Output of a DFT surrogate for materials that may not exist (not first-principles results)

Pd(111) on Si-ended CoSi(111) (FeSi structure) by ML-r²SCAN+rVV10 (remark: this method failed a lab check) → work of separation 3.86 J/m²
hafnium nitride (110) covered by CuPd(110) by ML-r²SCAN+rVV10 (remark: this method failed a lab check) → work of separation 3.60 J/m²
In(101) on CaCO3(10−14) (calcite structure) by ML-r²SCAN+rVV10 (remark: this method failed a lab check) → work of separation 0.37 J/m²
hafnium carbide (110) covered by Pt3Sn(111) by ML-r²SCAN+rVV10 (remark: this method failed a lab check) → work of separation 4.04 J/m²
lanthanum scandate (100) covered by sodium(110) by ML-r²SCAN+rVV10 (remark: this method failed a lab check) → work of separation 0.64 J/m²
NiAl(110) on Ga2O3(100) (β-gallia structure) by ML-r²SCAN+rVV10 (remark: this method failed a lab check) → work of separation 0.86 J/m²
ditantalum silicide (101) covered by osmium(0001) by ML-r²SCAN+rVV10 (remark: this method failed a lab check) → work of separation 5.27 J/m²
titanium monoboride (210) covered by vanadium(110) by ML-r²SCAN+rVV10 (remark: this method failed a lab check) → work of separation 4.87 J/m²